Estimates for ideal, clean interfaces

ML-estimated r2SCAN+rVV10 predicts that Cmcm Y3Ge4(001) on Cmcm Fe3Al2Si4(001) has a separation work of 2.6 J m⁻².

ML-estimated r2SCAN+rVV10 predicts that a Nb₃B₄(001)/Co₂MnSi(111) stack has a separation work of 4.9 J m⁻².

ML-estimated r2SCAN+rVV10 gives an iron carbide (110)/ytterbium disilicide (112̄0) stack a separation work of 2.5 J m⁻².

ML-estimated r2SCAN+rVV10 gives an aluminum(111) coating on dimolybdenum nitride (100) (remark: this method has passed no lab check, and failed one on pairs that react) an ideal work of separation (W_sep) of 2.8 J m⁻².